Rough figures, taken from calculations and perturbed at random

{"compound": "monoclinic HfO2", "system": "complex of a Ti_Hf substitution and a vacancy on the O site", "method": "approximate HSE06", "pair binding energy (Ti_Hf(-2) + v_O(0) → Ti_Hf–v_O(-2)) [eV]": 0.68}
{"compound": "Hf0.5Zr0.5O2 in hafnia's polar orthorhombic form, with Hf and Zr in alternate (001) planes", "system": "N on the O sublattice directly beside the La-on-Hf substitution", "method": "approximate HSE06", "binding energy (Fermi level at mid-gap) [eV]": -0.4}
{"compound": "AlN", "space_group": "P63mc", "system": "diffusing La interstitials carrying total charge +3, wurtzite", "method": "approximate HSE06", "remark": "In r2SCAN a form with the displaced host atom further from the guest, or the host further rearranged, lies up to 1.0 eV below the lowest compact form", "migration barrier (within the (0 0 1) plane) [eV]": 1.35}
{"compound": "CoSi2", "space_group": "Fm-3m", "system": "Co-site Ag with an adjacent Co vacancy, fluorite-type", "method": "approximate r2SCAN", "migration barrier (in all three dimensions) [eV]": 1.81}
{"compound": "GaN", "space_group": "P63mc", "system": "mobile interstitial Br carrying total charge +1, wurtzite", "method": "approximate r2SCAN", "remark": "In r2SCAN a form with the displaced host atom further from the guest, or the host further rearranged, lies up to 0.2 eV below the lowest compact form", "migration energy (within the (0 0 1) plane) [eV]": 1.32}
{"compound": "Cu2O", "space_group": "Pn-3m", "system": "migration of interstitial sodium, cuprite, charge +1", "method": "approximate r2SCAN", "hopping barrier for long-range diffusion (in all three dimensions) [eV]": 0.17}
{"compound": "rock-salt MgO", "system": "H at an interstitial site immediately neighbouring the N_O substitutional defect", "method": "approximate HSE06", "complex binding energy, N_O(-1) + H_i(-1) → N_O–H_i(-2) [eV]": -0.11}
{"compound": "zinc-blende GaP", "system": "nearest-neighbor pair of a missing Ga atom and a S_P substitution", "method": "approximate HSE06", "remark": "v_Ga can rearrange into a lower defect", "defect-pair binding energy for S_P(+1) + v_Ga(-1) → S_P–v_Ga(0) [eV]": 0.82}
{"compound": "zinc-blende ZnTe", "system": "interstitially diffusing Ru [0], unpaired electrons: 2", "method": "approximate r2SCAN", "remark": "The search reached its limit of time before it had tried every likely hop, so a lower path is likelier than usual", "kinetic barrier to long-range diffusion (in all three dimensions) [eV]": 0.9}
{"compound": "cubic diamond (C)", "system": "S_C-C_i pair", "method": "approximate HSE06", "remark": "the host may rearrange around S_C–C_i(0)", "neutral-state association energy [eV]": 5.96}
{"compound": "B3 AlAs", "system": "Be occupying one Al site adjacent to the O_As substitutional defect", "method": "approximate HSE06", "binding energy (positive if they attract) (Be_Al(-1) + O_As(+1) → Be_Al–O_As(0)) [eV]": 0.89}
{"compound": "monoclinic ZrO2", "space_group": "P21/c", "system": "N occupying one O site paired with the Y_Zr substitutional defect at nearest-neighbour distance", "method": "approximate HSE06", "remark": "N_O–Y_Zr(+6) has rearranged away from the named sites; the host may rearrange around N_O–Y_Zr(+6); N_O–Y_Zr(+6) may not be converged; the host may rearrange around Y_Zr(+1)", "binding energy (positive if they attract) (Fermi level at the host's own trapped hole's level) [eV]": 1.16}
{"compound": "α-Al2O3", "system": "nearest-neighbor pair of an O_i interstitial and an O interstitial", "method": "approximate HSE06", "ε(0/-2) − E_V [eV]": 3.75}
{"compound": "zircon (ZrSiO4)", "system": "one Y atom in place of a host Zr atom with a vacancy left by a missing O atom as its nearest neighbour", "method": "approximate HSE06", "charge-conserving binding energy for Y_Zr(-1) + v_O(+2) → Y_Zr–v_O(+1) [eV]": 0.65}
{"compound": "zinc-blende GaAs", "system": "nearest-neighbor pair of a vacancy on the gallium site and a tin atom occupying a gallium site", "method": "approximate HSE06", "remark": "Sn_Ga–v_Ga can rearrange into a lower defect", "transition level above valence band (-1/-2) [eV]": 0.2}
{"compound": "In2O3", "system": "interstitial Ca atom [+2], bixbyite", "method": "approximate HSE06", "migration energy (in all three dimensions) [eV]": 1.63}